Predictions of a model fitted to DFT for known or invented materials (not first-principles results)

When Ca2Rh6P5 (I4/mmm) is calculated with ML-r2SCAN, the intraband plasma energy at the r2SCAN level is 3.29 eV. We ran ML-r2SCAN on Hf6RhSb2 (P-62m) and found that its plasma frequency is 3.57 eV. We ran ML-r2SCAN on Zr4ScTa3Zn11Au3 (P4mm) and found that its plasma frequency is 3.25 eV. When FeCo3Si2 (P-3m1) is calculated with ML-r2SCAN, the plasma frequency is 4.60 eV. We ran ML-r2SCAN on Y2Ir2Zn (C2/c) and found that its plasma frequency is 2.36 eV. When Ca2NiGa2 (C2/m) is calculated with ML-r2SCAN, the plasma frequency is 3.50 eV. We ran ML-r2SCAN on La4SbN2 (Cmcm) and found that its plasma frequency is 2.24 eV. When HgAuSe2 (R-3m) is calculated with ML-r2SCAN, the plasma frequency is 4.70 eV. When SrAl5In2 (Immm) is calculated with ML-r2SCAN, the plasma frequency is 5.41 eV. When YCu2Si2 (I4/mmm) is calculated with ML-r2SCAN, the plasma frequency is 5.01 eV. When La2Sb3Ru3Pt4 (I4mm) is calculated with ML-r2SCAN, the plasma frequency is 2.92 eV. When Y7In14Cu3SiNi7Rh7 (Amm2) is calculated with ML-r2SCAN, the plasma frequency is 2.94 eV. We ran ML-r2SCAN on Sc2MgPd4Ga (P4/mmm) and found that its plasma frequency is 5.71 eV. When LiNb2S4 (P3m1) is calculated with ML-r2SCAN+rVV10, the plasma frequency is 2.28 eV. When TlZrS2 (P-3m1) is calculated with ML-r2SCAN+rVV10, the plasma frequency is 3.84 eV. When Ca3Ag2Al (Cmmm) is calculated with ML-r2SCAN, the plasma frequency is 4.78 eV. We ran ML-r2SCAN on YRuSi (P21/c) and found that its plasma frequency is 1.89 eV. We ran ML-r2SCAN on AuRhSn2 (P-3m1) and found that its plasma frequency is 6.55 eV. We ran ML-r2SCAN on SrLaTi2Al5Ag2 (Fd-3m) and found that its plasma frequency is 1.91 eV. We ran ML-r2SCAN on Ba2Sr2La2Mn9In9 (R-3m) and found that its plasma frequency is 1.75 eV. We ran ML-r2SCAN on La7YGe10Pt (Pnma) and found that its plasma frequency is 1.91 eV. We ran ML-r2SCAN on Y3Cu7Ge8Pd12Ru3 (I-4m2) and found that its plasma frequency is 2.73 eV. When Hf5MnZn4 (P4/mmm) is calculated with ML-r2SCAN, the plasma frequency is 2.59 eV. When VPd2Pt3 (Cmmm) is calculated with ML-r2SCAN, the plasma frequency is 4.08 eV.